{"formula": "Sr4MgAs9IrPd12", "sg": "Pmmm", "xc": "ML-r²SCAN", "interconnect figure of merit ρλ [×10⁻¹⁶ Ω m²]": 21.7}